Estimated by a model fitted to DFT

V5Si3(101) on Cu3Ge(100); estimated r2SCAN+rVV10; work of separation: 3.21 J/m²
ScAl3(100) on perovskite CaSnO3(010); estimated r2SCAN+rVV10 (remark: this method failed a lab check: work of separation); work of separation: 2.79 J/m²